According to ML-r2SCAN, AlBiS5SiTl (P-1, no. 2) has an electronic permittivity of 6.04.
According to ML-r2SCAN, BaCdO6Se2 (Pnma, no. 62) has an electronic permittivity by r2SCAN of 3.31.
At the ML-r2SCAN level, Bi8Gd4Li2O19 (C2, no. 5) shows an electronic permittivity by r2SCAN of 5.12.
According to ML-HSE06, GaO8TaTi2 (P2/c, no. 13) has an electronic permittivity of 5.09.
At the ML-HSE06 level, HfO6Pb2Si (R3m, no. 160) shows an electronic permittivity of 5.19.
At the ML-HSE06 level, ErLaO3 (Cmc21, no. 36) shows an electronic permittivity of 3.82.
According to ML-HSE06, ZnFeON (Pmc21) has an electronic permittivity of 6.11.
At the ML-r2SCAN level, CrMg2S8V3 (R-3m, no. 166) shows an electronic permittivity by r2SCAN of 7.81.
At the ML-HSE06 level, CaGaNO (Pmc21, no. 26) shows an electronic permittivity of 4.10.
According to ML-r2SCAN, F7Na3Zr (Cm, no. 8) has an electronic permittivity of 1.98.
According to ML-r2SCAN, Be2Sn3O8 (C2/m) has an electronic permittivity of 3.65.
According to ML-HSE06, O48Ru11Tc (P1, no. 1) has an electronic permittivity of 3.55.
At the ML-r2SCAN level, Ca6O8Zr (C2/c, no. 15) shows an electronic permittivity by r2SCAN of 3.49.
According to ML-HSE06, O6RaRu2 (Pbam, no. 55) has an electronic permittivity of 9.5.
According to ML-r2SCAN, MgRbTe3Y (Cmcm, no. 63) has an electronic permittivity by r2SCAN of 5.48.
According to ML-PBEsol+U, KTlBiF6 (P21/c) has an electronic permittivity of 3.12.
At the ML-HSE06 level, K2Se3 (Cmc21, no. 36) shows an electronic permittivity of 5.17.
According to ML-HSE06, Cl2FHK4 (P2/m, no. 10) has an electronic permittivity of 2.21.
At the ML-r2SCAN and r2SCAN+rVV10 level, LiCd2GaSe4 (I-42m) shows an electronic permittivity of 5.81.
At the ML-r2SCAN level, (C2H6)(CH4)(HI)2(PBrF2) (P1, no. 1) shows an electronic permittivity by r2SCAN of 2.85.
According to ML-HSE06, on the structure from r2SCAN+U, Ni6SiTe12Ti2 (Pnma, no. 62) has an electronic permittivity in HSE06 of 14.8.
At the ML-HSE06 level, AlF16InTl3Zr3 (P21, no. 4) shows an electronic permittivity of 2.76.
At the ML-r2SCAN and r2SCAN+rVV10 level, Ga2Hg2S4Se (P-3m1, no. 164) shows an electronic permittivity of 7.11.
At the ML-r2SCAN level, MgN2Sn (I-42d, no. 122) shows an electronic permittivity of 5.69.
According to ML-r2SCAN, Ba2Si3O8 (P21) has an electronic permittivity by r2SCAN of 2.69.
At the ML-HSE06 level, Ag2O4SiSr (I-4, no. 82) shows an electronic permittivity of 3.56.
At the ML-r2SCAN level, Cd2S3Zn (Cmc21, no. 36) shows an electronic permittivity by r2SCAN of 5.44.
According to ML-r2SCAN+U and HSE06, BeGe2MgO6 (C2/c, no. 15) has an electronic permittivity of 3.07.
At the ML-r2SCAN level, Al6Mg8O35Te3V6 (Cmmm, no. 65) shows an electronic permittivity by r2SCAN of 4.20.
According to ML-r2SCAN, Hf2O16RaSc4Ta2 (P-1, no. 2) has an electronic permittivity of 4.19.
According to ML-r2SCANh, Pb2ZrTiO6 (R3m) has an electronic permittivity of 5.82.
At the ML-r2SCAN level, ordered Ge2.5Si3.5As (P-1, no. 2) shows an electronic permittivity by r2SCAN of 12.2.